junction between InxAl1−xAs (x = 0.375) and GaAs1−xPx (x = 0.5625) on In0.625Ga0.375P(001); ML-HSE06 + SOC (remark: this method failed a lab check); barrier height for electrons going from the first layer to the second layer -0.1 eV